compound & space group & system & method & remark & result \\
\hline
HfPtS$_8$Zr$_2$ & P1, triclinic & - & ML-r2SCAN+rVV10 & - & predicted bandgap 0.9 eV \\
FeN$_{32}$Zr$_{31}$ & Pm$\bar{3}$m, cubic & (100) slab & ML-r2SCAN & - & electron work function 2.3 eV \\
ScPd/AlGaN$_2$ (0001) stack & - & - & ML-r2SCAN & - & areal energy density of the interface 0.2 J/m² \\
W–Hf–B metallic glass (57 at.% W, 7 at.% Hf and 36 at.% B) & - & - & ML-r2SCAN & a learned potential made the glass & formation energy per atom (E$_{form}$) 0.0 eV per atom \\
C$_{12}$H$_{18}$Br$_2$ & Pm, monoclinic & - & ML-r2SCAN+rVV10 & - & hole effective mass m$_p$* 5 mₑ \\
AgNi$_2$O$_5$ & C2/m, monoclinic & (100) slab & ML-r2SCAN & - & electron work function 6.0 eV \\
GaAs0.5Sb0.5/Cd0.125Mg0.875Se on InP(001) & - & - & ML-HSE06+SOC & this method failed a lab check & valence band lineup (GaAs$_{0.5}$Sb$_{0.5}$ measured from Cd$_{0.125}$Mg$_{0.875}$Se) 2.1 eV \\
AsB$_3$Sb$_2$ & Cc, monoclinic & (33$\bar{1}$) slab & ML-r2SCAN+rVV10 & - & specific surface energy 1.4 J/m² \\
Au$_2$Ga/silicon (110) stack & - & - & ML-r2SCAN with HSE06 band edges & this method failed a lab check & φ$_{Bn}$ 0.8 eV \\
MgAl2ZnCu2O6 & R3m & (11-20) surface & ML-r2SCAN+rVV10 & - & ionization potential 4.5 eV \\
CdMg$_3$STe$_8$Zn$_5$ & P2$_1$/c, monoclinic & N$_{\mathrm{S}}$ center & ML-HSE06 & further charges may be stable & acceptor level (0/-1) above E$_v$ 0.1 eV \\
Hg$_3$Te$_4$Zn & P$\bar{4}$3m, cubic & Yb$_{\mathrm{Hg}}$ center, in the growth environment that most promotes this defect & ML-r2SCAN with HSE06 band edges & further charges may be stable & formation energy ΔE$_f$ with the Fermi level at the center of the bandgap 0.9 eV \\
a-ZrHfTaO$_x$ (Zr:Hf:Ta = 75:16:9) & - & - & ML-r2SCAN+rVV10 & a learned potential made the glass & mass density ρ$_m$ 6.4 g/cc \\
amorphous Ta$_{0.8}$Sc$_{0.2}$O$_{2.3}$/monolayer molybdenum disulfide & - & - & ML-r2SCAN with hybrid band edges & a learned potential made the glass; this method failed a lab check & electron barrier height 1.4 eV \\
AuRhSn$_2$ & C2/m, monoclinic & (100) slab & ML-r2SCAN & - & electron work function 4.5 eV \\
Yb3HoCo6Ge9Pd3 & P-3m1, no. 164 & - & ML-r2SCAN & - & rigidity modulus 58 GPa \\
amorphous Hf50Mg26Zr24 oxide & - & - & ML-r2SCAN & a learned potential made the glass & static dielectric constant ε$_0$ 19 \\
CuZn (110)/monolayer bismuth oxyiodide junction & - & - & ML-r2SCAN+rVV10 & - & work of separation without relaxation 0.3 J/m² \\
GeS$_4$Sn & I$\bar{4}$, tetragonal & Ge_Sn + Sn_Ge antisite pair, charge: 0 & ML-r2SCAN & - & formation energy of a close antisite pair 0.2 eV \\
MoRe$_2$Si & Fm$\bar{3}$m, cubic & - & ML-r2SCAN & - & predicted bandgap 0.0 eV \\
H$_8$C$_6$S$_3$I$_3$O$_{20}$ & C2/c, monoclinic & - & ML-r2SCAN+rVV10 & - & E$_{form}$ -0.9 eV per atom \\
O$_3$Sr$_2$Zn & Imm2, orthorhombic & - & ML-r2SCAN & without LO-TO splitting & highest phonon wavenumber at q = 0 (without LO–TO splitting) 513 1/cm \\
Sr dissolved in Co (hcp) at 600 K & - & - & ML-r2SCAN & - & free energy of solute segregation to grain boundaries -1.9 eV \\
Ca2YGa3HfGe2O14 & C2 & - & ML-HSE06 & - & static dielectric constant κ 18 \\
Si-terminated X1 oxyorthosilicate-type lanthanum oxyorthosilicate (010) covered by silver (001) & - & - & ML-r2SCAN+rVV10 & this method failed a lab check & ideal work of separation (W$_{sep}$) 0.7 J/m² \\
yttrium/aluminum nitride (10$\bar{1}$0) stack & - & - & ML-r2SCAN with HSE06 band edges & this method failed a lab check & φ$_{Bn}$ 2.3 eV \\
Ga$_3$Ru$_4$V & I4/mmm, tetragonal & - & ML-r2SCAN & - & B$_0$ 243 GPa \\
CaNi$_4$Sn$_2$ & I4/mcm, tetragonal & V$_{\mathrm{Sn}}$[0] center, Sn-rich conditions & ML-r2SCAN & - & defect formation energy 2.8 eV \\
CdK$_2$Te$_2$ & Ibam, orthorhombic & (120) slab & ML-BEEF-vdW, on RPBE's structures & - & CO adsorption energy (BEEF-vdW) -0.1 eV \\
CdGeAsP & Cc & - & ML-r2SCAN & - & E$_{form}$ -0.1 eV per atom \\
Ga$_2$O$_5$Si & Cmcm, orthorhombic & - & ML-r2SCAN & without LO-TO splitting & highest phonon wavenumber at q = 0 (without LO–TO splitting) 967 1/cm \\
Ta2Nb2InSnC2 & Pm & - & ML-r2SCAN & - & B$_0$ 165 GPa \\